Machine-learning estimates (not calculations).

When LiSr2BiTe (space group P63/mmc) is calculated with ML-r2SCAN+rVV10 shifted to the HSE06 gap, the predicted optical absorption onset relative to Eg is 0.647 eV. We ran ML-r2SCAN+rVV10 on monoclinic La4TbY3Te12 (space group P2/c) and found that its highest long-wavelength LO phonon frequency ωLO is 193 cm^-1. We ran ML-DFT (r2SCAN) on Zr3Mo2Ge6 (space group Pmmn) and found that its electrical resistivity times electron mean free path (ρ·λ) for transport along the best axis is 23.5 ×10⁻¹⁶ Ω m². When Mn2Sb3Ag (space group P6/mmm) is calculated with ML-DFT (r2SCAN), the smallest principal Drude plasma energy ħω_p is 3.69 eV. We ran ML-DFT (r2SCAN) on orthorhombic In5FeRe4 (space group Aea2) and found that its Poisson ratio is 0.323. When NaMgF3(010) covered by Pt(100), coincidence cell 2 is calculated with ML-r2SCAN+rVV10, the potential step due to the interface dipole is 0.88 eV. When cubic Sc3PdBr3 (space group I4132) is calculated with ML-r2SCAN+rVV10, the visible light transmittance of a 10 nm film is 59.2 %. When hexagonal Ca2Y3Mn15Te15 (space group P63/m) (at a temperature of 300 K) is calculated with ML-r2SCAN+rVV10, the 100 × κC/(κP + κC) is 21.2. We ran ML-DFT (r2SCAN) on monoclinic Y2SrIr2S8 (space group Cm) and found that its modulus of hydrostatic compression is 64 GPa. We ran ML-DFT (r2SCAN) on orthorhombic Er4V4O11 (space group Cmmm) and found that its density of states at the Fermi energy is 0.156 per eV per atom. When tetragonal Ta8MnNb3Rh (space group I4/mmm) is calculated with ML-DFT (r2SCAN), the relative change in magnetic moment per unit volumetric strain, (dM/M)/(dV/V) is 4.61. When orthorhombic VCr4Mo3 (space group Immm) is calculated with ML-DFT (r2SCAN), the Debye temperature θD is 507 K.